* amorphous 56.8Al2O3–23.4Ta2O5–19.8SiO2 (mol%): an ML model of a learned potential ρ 4.37 g/cm^3
* Fr2Zn5SnSe8 (space group C2/c): ML-DFT (r2SCAN) G 16.4 GPa
* CaCu5-type YNi5, Ni/Y site exchange, charge: 0: ML-DFT (r2SCAN) antisite pair formation energy (nearby sites) 3.86 eV
* Zn0.9375Cd0.0625S0.375Se0.625–SiGe (Ge fraction 0.71875) heterointerface, pseudomorphic on Ge(110): ML-HSE06 + SOC (remark: this method failed a lab check) CBO (Si0.28125Ge0.71875 − Zn0.9375Cd0.0625S0.375Se0.625) 0.02 eV